Surrogate-model predictions

o-HfO2 (Pca21), complex of Ni on the Hf site and a Li_i interstitial by estimated HSE06 (remark: shallow levels aren't counted) → E_C − ε(-1/-2) 1.32 eV
wurtzite AlN, single Ga atom replacing Al immediately neighbouring a single W atom replacing Al by ML-predicted HSE06 (remark: shallow levels aren't counted) → charge transition level (0/-1) below the conduction band minimum 0.73 eV
zinc-blende SiGe, Bi replacing a Si atom paired with the Ge vacancy, an ordered alloy by ML-estimated HSE06 (remark: shallow levels aren't counted) → 0/-1 level below the conduction band minimum 0.74 eV